Machine-learning estimates, not calculations

| Crystal | Functional | Remark | Result |
|---|---|---|---|
| MoO₂ (100) (P2₁/c) on top of GaAs (110) (F-43m) | ML-predicted r2SCAN+rVV10 | this method failed a lab check: work of separation | ideal work of separation (W_sep) 0.62 J/m² |
| MoN (10-10) (P6₃mc) on top of Mg₂NF (001) (I4₁/amd) | ML-predicted r2SCAN+rVV10 | this method failed a lab check: work of separation | ideal work of separation (W_sep) 1.86 J/m² |
| NbAs₂ (20-1) (C2/m) on top of Sr₂ZnN₂ (110) (I4/mmm) | ML-predicted r2SCAN+rVV10 | this method failed a lab check: work of separation | ideal work of separation (W_sep) 1.36 J/m² |
| Pm-3m TmIn3(110) on P4/nmm SnO(001) | ML-predicted r2SCAN+rVV10 | this method failed a lab check: work of separation | ideal work of separation (W_sep) 0.74 J/m² |
| Cr (110) on top of Zr-terminated orthorhombic perovskite-type SrZrO₃ (010) | ML-predicted r2SCAN+rVV10 | this method failed a lab check: a work of adhesion's change between two substrates | separation work 1.74 J/m² |
| Bi₂Ir₂O₇ (110) (Fd-3m) on top of Cr₂AlC (0001) (P6₃/mmc) | ML-predicted r2SCAN+rVV10 | - | ideal work of separation (W_sep) 4.18 J/m² |
| Ni₂Ge (100) (Pnma) on top of In (001) (I4/mmm) | ML-predicted r2SCAN+rVV10 | - | ideal work of separation (W_sep) 2.02 J/m² |
| YNi₂ (110) (Fd-3m) on top of LuNiSb (110) (F-43m) | ML-predicted r2SCAN+rVV10 | this method failed a lab check: work of separation | ideal work of separation (W_sep) 2.82 J/m² |